Approximate values: calculated results with some random noise added.

Applied to vacancy-mediated titanium diffusion on the indium sublattice in bixbyite indium oxide (Ia-3, No. 206, -2 charge state) (remark: The lowest form's or the saddle's largest moves, in the smaller cell and then in HSE06, add up to over 0.8 Å, so HSE06's value is less sure), approximate r2SCAN meta-GGA gives the max. E_TS over solute jumps as 2.61 eV.
Applied to diffusion of interstitial fluorine in zincblende zinc sulfide (F-43m, No. 216, -1 charge state), approximate HSE06 hybrid DFT gives the 3D migration barrier as 1.43 eV.
If approximate r2SCAN meta-GGA is used for P in place of N at the interface of In0.25Ga0.75N on GaN(0001) (2.85×10¹⁴ per cm²), the resulting E(N site, 1st atomic layer of In0.25Ga0.75N) − E(main interface site) is about -0.01 eV.
Here the 3D migration barrier for diffusion of interstitial indium in zincblende gallium phosphide (F-43m, No. 216, +1 charge state) is given by approximate r2SCAN meta-GGA as about 0.74 eV.
Estimated ΔE_seg (bulk Si → interface) for Sn in place of Si at the interface of GaP on Si(001) (1.69×10¹⁴ per cm²) (approximate r2SCAN meta-GGA): -0.09 eV.
Note on the fluorine-vacancy pair (F_{O}–V_{Al}) in rhombohedral lanthanum aluminate (remark: the host may rearrange around F_O–v_Al(+1)): (2−/+) transition level above the valence band with approximate r2SCAN meta-GGA is 0.5 eV.
We report the approximate r2SCAN meta-GGA migration barrier ΔE_m in all three dimensions (upper limit) for Ga migration by the interstitial mechanism in GeO2 (P3121, α-quartz, charge +1) (remark: The lowest form's or the saddle's largest moves, in the smaller cell and then in HSE06, add up to over 0.8 Å, so HSE06's value is less sure) as 2.00 eV.
The ΔE_seg (bulk reference) obtained with approximate r²SCAN (Ansatz, on VASP's structure) for the gallium dopant on germanium site 15 (surrounded by 5 Ti, 2 Ge and 2 Si) in an amorphous Ti0.50(Si,Ge)0.50 contact layer on Si0.5Ge0.5 (wide sample 4) is about -0.44 eV.
Within the approximate HSE06 hybrid DFT approximation, the metastable (0/+) donor level above the valence band for the fluorine-vacancy pair (F_{O}–V_{O}) in A-type lanthanum oxide takes the value 4.85 eV.
Density functional theory with approximate r²SCAN+rVV10 puts the interface separation energy for P3121 BeF2(10-11) on Pm-3m CsCl(110) at about 0.59 J/m².
Entry for the aluminum interstitial at site 2, surrounded by 4 Ge and 2 Si atoms, in an amorphous Ti0.50(Si,Ge)0.50 contact layer on Si0.5Ge0.5 (sample 12): approximate r²SCAN (VASP, relaxed) ΔE_seg (bulk reference) = -1.2 eV.
For Amm2 BaTiO3(010) on F-43m InP(110), the CBO (BaTiO3 − InP) at the approximate r²SCAN+rVV10 with HSE06 band edges level of theory is about -0.8 eV.
The table lists the approximate r²SCAN (VASP, relaxed) ΔE_seg (bulk reference) for Se replacing Si at site 5, coordinated by 7 Ti and 1 Ge, in the amorphous layer of an a-Ti0.50(Si,Ge)0.50/Si0.5Ge0.5 contact (sample 21) as -2.6 eV.
The CBO (In0.8125Ga0.1875As0.625Sb0.375 − Al0.25Ga0.75As0.125Sb0.875) that approximate HSE06 with spin–orbit coupling assigns to Al0.25Ga0.75As0.125Sb0.875/In0.8125Ga0.1875As0.625Sb0.375 on GaSb(001) is about -0.48 eV.
Here the (+/5+) transition level below the conduction band for the carbon-lithium pair (C_{O}–Li_{i}) in monoclinic hafnium oxide (P2_1/c, No. 14) (remark: C_O–Li_i(+5) may not be converged) is given by approximate HSE06 hybrid DFT as 3.0 eV.
Checked the approximate r²SCAN+rVV10 with HSE06 band edges VBO (MoTe2 − WSSe) for a WSSe/MoTe2 van der Waals heterostructure (remark: this method failed a lab check: barrier for holes) and got about -0.30 eV.
Based on approximate r2SCAN meta-GGA, the ΔE_seg (bulk Ge → interface) for interstitial F at the Ge/Si(110) interface (0.8·10¹⁴ at./cm²) is estimated at about 0.1 eV.
The approximate PBE0 binding energy E_b (Lu_{Hf}[−] + F_{i}[−] ⇌ (Lu_{Hf}-F_{i})[2−], energy cost of separating the pair) for the lutetium-fluorine pair (Lu_{Hf}–F_{i}) in monoclinic hafnium oxide (P2_1/c, No. 14) (remark: Lu_Hf–F_i can rearrange into a lower defect; F_i can rearrange into a lower defect) is 0.3 eV.
